Crystal	Space group	Theory	Remark	Result
amorphous SiO2/HfO2 with an oxide layer of 50% Al and 50% Tl	-	ML-r2SCAN	a learned potential made the glass; this method failed a lab check; the HfO2 is largely crystalline	threshold shift -0.729 V
Pr2Br5	P2_1/m, no. 11	ML-r2SCAN+rVV10	-	energy of formation -2.12 eV/atom